Estimates for ideal, clean interfaces

* P42/mnm MoO2(001) on R-3c Fe2O3(10-11): ML-r2SCAN+rVV10 (remark: this method failed a lab check: work of separation) work of separation 2.12 J/m^2
* hexagonal LiPd(0001) deposited on trigonal Ti₂O(10-10): ML-r2SCAN+rVV10 work of separation 4.3 J/m^2